largely disordered Mg₃Mo on top of amorphous ZrO₂ was studied in ML-r²SCAN (remark: a learned potential made the glass), where its work of separation with slabs frozen at the interface geometry equals 2.83 J/m2.
Within ML-r²SCAN, crystalline HfSc on amorphous HfO2 with 7 O/nm² between them (remark: a learned potential made the glass) is found to have a work of separation with slabs frozen at the interface geometry of 3.30 J/m2.
crystalline AlZn on top of amorphous HfO₂ was studied in ML-r²SCAN (remark: a learned potential made the glass), where its work of separation with slabs frozen at the interface geometry equals 1.93 J/m2.
Within ML-r²SCAN, Pt3Tc on amorphous HfO2 (remark: a learned potential made the glass) is found to have a work of separation with slabs frozen at the interface geometry of 1.91 J/m2.
Within ML-r²SCAN, NiTl on top of amorphous HfSiO₄ (remark: a learned potential made the glass) is found to have a work of separation with slabs frozen at the interface geometry of 0.23 J/m2.
Within ML-r²SCAN, Mo₃Tl on top of amorphous HfO₂, with 7 O/nm² at the interface (remark: a learned potential made the glass) is found to have a work of separation with slabs frozen at the interface geometry of 2.38 J/m2.
crystalline W₃Ru on top of amorphous ZrO₂ was studied in ML-r²SCAN (remark: a learned potential made the glass), where its work of separation with slabs frozen at the interface geometry equals 3.07 J/m2.
Within ML-r²SCAN, SnNi on top of amorphous ZrO₂ (remark: a learned potential made the glass) is found to have a work of separation with slabs frozen at the interface geometry of 0.37 J/m2.